Estimated by a model fitted to DFT

Formula & Method & Remark & Interface separation energy [J m-2] \\
\hline
film of tetragonal HfH$_{2}$(101) on tetragonal MoSi$_{2}$(001) & estimated r2SCAN+rVV10 & - & 2.6 \\
P21/m ZrTe3(001) on P-3m1 BaMg2Sb2(0001) & estimated r2SCAN+rVV10 & this method failed a lab check: work of separation & 0.5 \\
Pm-3m RuAl(100) on Pm-3m NdCd(110) & estimated r2SCAN+rVV10 & - & 4.1 \\
film of cubic HfRu(111) on hexagonal CdSe(0001)A & estimated r2SCAN+rVV10 & this method failed a lab check: work of separation & 2.2 \\
film of cubic Sc$_{3}$InN(100) on cubic Mo$_{3}$Ge(100) & estimated r2SCAN+rVV10 & - & 2.9 \\
Fm-3m Rh2P(110) on F-43m InSb(100) & estimated r2SCAN+rVV10 & this method failed a lab check: work of separation & 1.7 \\
film of TaN(10$\bar{1}$1) [P$\bar{6}$m2] on cubic NdSe(100) & estimated r2SCAN+rVV10 & - & 2.1 \\
film of tetragonal VNi$_{3}$(112) on monoclinic BiO$_{2}$(111) & estimated r2SCAN+rVV10 & this method failed a lab check: work of separation & 4.5 \\
Fm-3m TiC(100) on R-3m Bi2GeTe4(0001) & estimated r2SCAN+rVV10 & this method failed a lab check: work of separation & 0.4 \\
film of B2 TbMg(100) on cubic AuZn(100) & estimated r2SCAN+rVV10 & - & 3.2 \\
I41md NbAs(101) on Pm-3m MgAg(100) & estimated r2SCAN+rVV10 & - & 2 \\
film of orthorhombic RuB$_{2}$(001) on hexagonal Ru(10$\bar{1}$1) & estimated r2SCAN+rVV10 & - & 4.4 \\
film of rhombohedral KPrTe$_{2}$(10$\bar{1}$4) on cubic Li$_{3}$Sb(110) & estimated r2SCAN+rVV10 & - & 0.6 \\
film of rhombohedral Ba$_{2}$BiSbO$_{6}$(01$\bar{1}$2) on tetragonal MgSiAs$_{2}$(101) & estimated r2SCAN+rVV10 & - & 1.5 \\
P63/mmc Ru2B3(10-11) on R-3m CdCl2(0001) & estimated r2SCAN+rVV10 & this method failed a lab check: work of separation & 0.5 \\
film of cubic La(111) on cubic Mg$_{2}$Sn(110) & estimated r2SCAN+rVV10 & this method failed a lab check: work of separation & 1.6 \\